Estimated by a model fitted to DFT

{"compound": "θ-Al2O3", "system": "Lu(i) [+3]", "method": "surrogate HSE06", "kinetic barrier to long-range diffusion [eV]": 1.59}
{"compound": "wurtzite BeO", "space_group": "P63mc", "system": "Nb on the Be sublattice as a nearest neighbour of Li occupying one Be site", "method": "estimated HSE06", "remark": "shallow levels aren't counted", "transition level for +2/+1 relative to the VBM [eV]": 3.11}
{"compound": "bixbyite In2O3", "system": "Cd on In's site next to Sn on In's site", "method": "ML-HSE06", "binding energy in the neutral charge state [eV]": 2.35}
{"compound": "fluorite CaF2", "system": "Zn_Ca-N_i complex", "method": "ML-estimated HSE06", "remark": "shallow levels aren't counted", "transition level above valence band (+1/0) [eV]": 3.76}
{"compound": "alpha-GaN", "system": "single H interstitial in the first coordination shell of the Ag-on-Ga substitution", "method": "estimated HSE06", "remark": "shallow levels aren't counted", "ε(+1/0) − E_V [eV]": 0.28}
{"compound": "HfO2", "space_group": "Pca21", "system": "Ag on Hf's site next to Ta on Hf's site", "method": "ML-HSE06", "complex binding energy for total charge +2 [eV]": 0.09}
{"compound": "CuAu-I ordered InGaAs2", "space_group": "P-4m2", "system": "Na on the Ga sublattice paired with N substituting for As at nearest-neighbour distance, an ordered alloy", "method": "ML-HSE06", "binding energy (positive if they attract) (N_As(0) + Na_Ga(0) → N_As–Na_Ga(0)) [eV]": 0.9}
{"compound": "4H-SiC", "system": "F on C's site next to Sb on Si's site", "method": "ML-predicted HSE06", "remark": "shallow levels aren't counted", "transition level for +1/0 relative to the VBM [eV]": 2.4}
{"compound": "α-quartz SiO2", "system": "extra, interstitial H atom next to a K interstitial", "method": "estimated HSE06", "remark": "shallow levels aren't counted", "0/-2 level, VBM-referenced [eV]": 7.69}
{"compound": "monoclinic ZrO2", "system": "1NN complex of the V_Zr defect with an empty O lattice site", "method": "ML-estimated HSE06", "reaction energy gain for v_O(+1) + v_Zr(-4) → v_O–v_Zr(-3) [eV]": 1.76}
{"compound": "h-BN", "system": "N_B-Re_B complex", "method": "estimated HSE06", "binding energy (positive if they attract) (N_B(0) + Re_B(0) → N_B–Re_B(0)) [eV]": 1.75}
{"compound": "w-AlN", "system": "Ti occupying one Al site adjacent to Si occupying one N site", "method": "ML-predicted HSE06", "binding energy (positive if they attract) (Si_N(+1) + Ti_Al(+1) → Si_N–Ti_Al(+2)) [eV]": 0}
{"compound": "garnet Y3Al5O12", "system": "interstitially diffusing S in charge state 0", "method": "ML-estimated r2SCAN", "migration barrier [eV]": 0.85}
{"compound": "C-type Sc2O3", "system": "complex of Li at a site normally held by Sc and interstitial Na at nearest-neighbour separation", "method": "ML-predicted HSE06", "binding energy (positive if they attract) (Li_Sc(-2) + Na_i(+1) → Li_Sc–Na_i(-1)) [eV]": 1.29}
{"compound": "HfZrO4", "space_group": "Pc", "system": "F on O's site next to interstitial Cr, an ordered alloy", "method": "ML-estimated HSE06", "binding energy for F_O(+1) + Cr_i(+4) → F_O–Cr_i(+5) [eV]": -0.53}
{"compound": "A-type La2O3", "system": "Se on O's site next to Zr on La's site", "method": "estimated HSE06", "remark": "shallow levels aren't counted", "+7/+5 level relative to the VBM [eV]": 0.57}